1. B26H28Cl2CuN4Se4 (P-1): ML-r²SCAN+rVV10 distance to the next valence band of its spin 0.227 eV
2. C4H8N2MnO6 (P21/c): ML-r²SCAN+U+rVV10 distance to the next valence band of its spin 0.003 eV
3. Ti6Cr3P4PtO25 (P1): ML-r²SCAN+U distance to the next valence band of its spin 0.211 eV
4. Al5CuSe8 (C2): ML-r²SCAN distance to the next valence band of its spin 0.034 eV
5. Ge2K3Te6U (C2/m): ML-r²SCAN+rVV10 distance to the next valence band of its spin 0.046 eV
6. C9H8FMgRu3O3 (Cc): ML-r²SCAN+rVV10 distance to the next valence band of its spin 0.002 eV
7. NpO10P2Zn2 (C2/m): ML-r²SCAN distance to the next valence band of its spin 0.201 eV
8. Br2Cl4Rb2U (Cmc21): ML-r²SCAN+U distance to the next valence band of its spin 0.001 eV
9. Ge3NpO9Pu2 (C2/m): ML-r²SCAN distance to the next valence band of its spin 0.102 eV
10. Br2F2Os (Cmmm): ML-r²SCAN+rVV10 distance to the next valence band of its spin 0.099 eV
11. Ag4OsO4 (I4/m): ML-r²SCAN+rVV10 distance to the next valence band of its spin 0.063 eV
12. Br2ClIMn2 (Pmn21): ML-r²SCAN+U+rVV10 distance to the next valence band of its spin 0.019 eV
13. Sr4La2RuSbO12 (C2/m): ML-r²SCAN distance to the next valence band of its spin 0.052 eV
14. Cs2F4V (I4/mmm): ML-r²SCAN+U distance to the next valence band of its spin 0.002 eV
15. FeLa2S2Se2 (Cmc21): ML-r²SCAN distance to the next valence band of its spin 0.360 eV
16. CrS3Sm (Pnma): ML-r²SCAN distance to the next valence band of its spin 0.035 eV
17. Ca3MoO9Sn2 (C2/m): ML-r²SCAN+U distance to the next valence band of its spin 0.031 eV
18. CuTi16V7O40 (P-1): ML-r²SCAN+U distance to the next valence band of its spin 0.015 eV
19. F6Hg2Ni2Se (Fd-3m): ML-r²SCAN+U distance to the next valence band of its spin 0.011 eV
20. MnAl2WO8 (Cmmm): ML-r²SCAN+U distance to the next valence band of its spin 0.371 eV
21. CaMoO6Ti (C2): ML-r²SCAN distance to the next valence band of its spin 0.032 eV
22. manganese(III) fluoride (C2/c): ML-r²SCAN+U distance to the next valence band of its spin 0.385 eV
23. Li4La8NpPa3Se24 (I-42m): ML-r²SCAN distance to the next valence band of its spin 0.019 eV
24. Ba2CuUO6 (I4/m): ML-r²SCAN+U distance to the next valence band of its spin 0.190 eV
25. GdKMnSe3 (Cmcm): ML-r²SCAN+rVV10 distance to the next valence band of its spin 0.002 eV
26. HfMnO6Sn (R-3m): ML-r²SCAN+U distance to the next valence band of its spin 0.119 eV
27. Mn2O21Te4V4 (P-1): ML-r²SCAN+U distance to the next valence band of its spin 0.079 eV
28. CuH4P2S4 (P21/c): ML-r²SCAN+rVV10 distance to the next valence band of its spin 0.003 eV
29. AgRuF6 (Cc): ML-r²SCAN distance to the next valence band of its spin 0.010 eV
30. Cl6Fe2Ni (P21): ML-r²SCAN+U+rVV10 distance to the next valence band of its spin 0.016 eV
31. RbNiCl3 (P63/mmc): ML-r²SCAN+U distance to the next valence band of its spin 0.001 eV
32. MnNb2O6 (P42/mnm): ML-r²SCAN+U distance to the next valence band of its spin 0.007 eV